{"formula": "monoclinic H3AlN2", "sg": "P21/c, No. 14", "case": "N vacancy", "xc": "ML-r2SCAN with HSE06 band edges", "remark": "further charges may be stable", "transition level above valence band (+1/0) [eV]": 3.80}
{"formula": "triclinic monocalcium silicate (CaSiO3)", "sg": "P-1, No. 2", "case": "O self-interstitial", "xc": "ML-DD-RSH-CAM", "remark": "further charges may be stable", "transition level above valence band (0/-1) [eV]": 4.68}
{"formula": "PdIn contact on CdZnTe2(110)", "xc": "ML-r2SCAN", "interface energy [J/m²]": 0.73}
{"formula": "orthorhombic Zn2CoIrAs2", "sg": "Ibam, No. 72", "xc": "ML-r2SCAN", "energy of formation [eV/atom]": -0.13}
{"formula": "Cmcm Zr3AlN(001) on Im-3m Ir3Ge7(110)", "xc": "ML-r2SCAN+rVV10", "remark": "this method failed a lab check", "work of separation [J/m²]": 3.15}
{"formula": "orthorhombic SrLaCuTe2Po", "sg": "Cmcm, No. 63", "xc": "ML-r2SCAN+rVV10", "hole mass [m_e]": 0.70}
{"formula": "Sc2GeC", "sg": "R-3m", "xc": "ML-r2SCAN", "energy of formation [eV/atom]": -0.71}
{"formula": "Sr2Bi2O2S3", "sg": "C2/m", "case": "(31-2) surface, from the bulk band edges", "xc": "ML-r2SCAN", "ionization energy [eV]": 4.66}
{"formula": "amorphous 86HfO2-14MgO (mol%)", "xc": "ML-r2SCAN+rVV10", "remark": "a learned potential made the glass", "formation energy [eV/atom]": -3.65}
{"formula": "tetragonal InGaAs2(100) [zincblende (110)] with a tetragonal MgF2(110) overlayer, fit 2", "xc": "ML-r2SCAN+rVV10 with HSE06 band edges", "valence offset (film less substrate) [eV]": -6.43}
{"formula": "double-layer LiInBr4O12", "xc": "ML-r2SCAN+rVV10", "remark": "this method failed a lab check", "work of separation [J/m²]": 0.510}
{"formula": "orthorhombic RbLi3Sc2O5", "sg": "Cmcm, No. 63", "xc": "ML-HSE06", "static permittivity": 13.6}